Predictions of a model fitted to DFT (not simulated directly):

[ML-r2SCAN+rVV10] Cu3Sn3S8 (R-3m, No. 166): plasma frequency = 1.70 eV
[ML-r2SCAN+rVV10] Sr2Ag4SnBi3 (P-4m2, No. 115): plasma frequency = 3.57 eV
[ML-r²SCAN] LaY2Cu4Co4 (Immm, No. 71): plasma frequency = 2.53 eV
[ML-r²SCAN] La4CuGa12 (P-1, No. 2): plasma frequency = 3.22 eV
[ML-r²SCAN] BiV3Ga2N2 (P3m1, No. 156): plasma energy in r2SCAN = 3.51 eV
[ML-r²SCAN] Y2Fe4IrSi4 (Fmmm, No. 69): plasma frequency = 1.93 eV
[ML-r²SCAN] Ni2CrRu (P4/mmm): plasma frequency = 5.29 eV
[ML-r²SCAN] ordered Hf0.25Ti0.75C (C2/m, No. 12): plasma frequency = 3.68 eV